According to ML-r²SCAN+rVV10, a-Ge<sub>0.38</sub>As<sub>0.15</sub>Se<sub>0.47</sub> (remark: a learned potential made the glass) has a density of 4.63 g/cc.
According to ML-r²SCAN+U and HSE06, the lutetium titanium oxide LuTiO<sub>3</sub> (#62) has a high-frequency dielectric constant of 4.73.
At the ML-r²SCAN level, the thallium zinc chloride Tl<sub>2</sub>ZnCl<sub>4</sub> (#62) shows an average electron effective mass of 0.81 mₑ.
At the ML-HSE level, substitutional titanium (Ti<sub>Ge</sub>) in Ge (#194) (remark: further charges may be stable) shows a trap level E<sub>t</sub> − E<sub>v</sub> (+1/0) of 0.01 eV.
At the ML-r²SCAN level, the (01-12) facet of barium indium plutonium oxide Ba<sub>3</sub>In<sub>2</sub>PuO<sub>9</sub> (#164) shows an IP of 4.90 eV.
According to ML-r²SCAN, the (021) surface of Y9Cu8Pd4 (Cmcm) has a work function Φ of 3.10 eV.
According to ML-r²SCAN, amorphous silicon magnesium oxynitride (Mg/(Si+Mg) = 0.38, N/(N+O) = 0.1) (remark: a learned potential made the glass) has an energy of formation (E<sub>form</sub>) of -2.71 eV/atom.
According to ML-HSE, AsNi<sub>2</sub>Se<sub>2</sub> (#194) has an estimated band-gap energy of 0.00 eV.
According to ML-r²SCAN, HfB<sub>2</sub> on AlAs(001) has an interfacial energy of 2.05 J/m2.
At the ML-r²SCAN level, crystalline Ti3ZrN4 on amorphous Al2O3 (remark: a learned potential made the glass) shows an unrelaxed W<sub>ad</sub> of 1.34 J/m2.
At the ML-r²SCAN+rVV10 with HSE06 band edges level, the Nb(110)–ZrSiO<sub>4</sub>(100) interface shows an n-type barrier height of 1.73 eV.
At the ML-r²SCAN level, BaCuAgSn<sub>2</sub> intermetallic (#119) shows a formation energy per atom of -0.37 eV/atom.
At the ML-HSE level, aluminum incorporated on the germanium sublattice (Al<sub>Ge</sub>) in Ag<sub>2</sub>GeS<sub>3</sub> (#36) (remark: further charges may be stable) shows a trap level E<sub>t</sub> − E<sub>v</sub> (0/-1) of 0.16 eV.
At the ML-r²SCAN+rVV10 level, the titanium mercury antimonide TiHg<sub>3</sub>Sb<sub>5</sub> (#12) shows an estimated band-gap energy of 0.00 eV.
According to ML-r²SCAN, NiZn on 3C-SiC(001) has an interfacial energy of 1.47 J/m2.
At the ML-r²SCAN level, the (100) surface of Ta5Cr4Fe (P4/mmm) shows a work function Φ of 3.92 eV.